Estimates, from a fitted model

ML-estimated ionization energy [eV]:
SnH5CN2Cl3, 6.8
CuC16O6N2, 6.9
PtI, 5.3
Ge3Bi4Se12, 6.0
BaMnSF, 4.4
Ge3S2Se2, 5.9